The numbers that follow are not calculations or measurements: all are machine-learned estimates of what the specified method would give. Some random noise has been added.

ML-estimated HSE06 puts the binding energy (cost of moving the two defects far apart, all species neutral) for the 1NN complex of an interstitial Sc atom with Si at a site normally held by O in Ga2O3 (C2/m) at about 0.2 eV.
We report the ML-estimated HSE06 pair binding energy for the N_O substitutional defect paired with one Mg atom in place of a host Hf atom at nearest-neighbour distance in polar orthorhombic HfO2 (remark: all defects neutral) as about 0.8 eV.
According to ML-estimated HSE06, the defect-defect binding energy for a defect pair in GaN with Ni substituting for Ga next to Ag at an interstitial site (remark: all defects neutral) equals 2.7 eV.
As for the first-neighbour pair formed by the Ag_i defect and an extra W atom between lattice sites in ZnTe, the defect-pair binding energy (all species neutral, positive for attraction) with ML-estimated HSE06 comes out at 0.3 eV.
Property: pair binding energy; system: an extra Al atom between lattice sites in the first coordination shell of a single O interstitial in litharge-type SnO (remark: all defects neutral); ML-estimated HSE06 value: 1.0 eV.
As for a complex of one vanadium atom in an interstitial position and the Na interstitial at nearest-neighbour separation in Ga2O3 (C2/m) (remark: all defects neutral), the pair binding energy with ML-estimated HSE06 comes out at 0.5 eV.
System: a single Al interstitial directly beside Ru at a site normally held by Al in rhombohedral LaAlO3 (remark: all defects neutral); functional: ML-estimated HSE06; pairwise binding energy: about 4.40 eV.
If you need the pair binding energy (energy of the isolated neutral defects minus that of the neutral pair) for one Zr atom in an interstitial position in the first coordination shell of an interstitial Pd atom in 4H-SiC, ML-estimated HSE06 gives 3.1 eV.
For a complex of interstitial Pd and the Cd-on-Ga substitution at nearest-neighbour separation in InGaAs2, the pair dissociation energy (energy needed to split the neutral pair into isolated neutral defects) at the ML-estimated HSE06 level of theory is 0.74 eV.
